Estimates, from a fitted model

# ML-estimated bandgap [eV]; ML-estimated highest optical phonon frequency [cm⁻¹]; ML-estimated θ_D [K]
Ga8Sb7P | 0.76 325 283
Eu0.77Ge0.23Se | 1.73 171 221
Sm3NbO7 | 3.84 822 430
HfTaN3 | 1.70 803 472
K2Y2Sb2S9 | 2.07 378 230
Li0.07Zn0.93Ga0.9Ge1.1N3 | 3.12 795 590
LiCu2.9O0.1TiS4 | 2.18 487 315
Na2Cd0.25Hg0.75GeSe4 | 2.15 304 176